# ML estimates

formula & space group & case & theory & remark & transition level above valence band (+1/0) [eV] \\
\hline
Sc6WO12 & R-3 & interstitial O & ML-r2SCAN with HSE06 band edges & further charges may be stable & 1.11 \\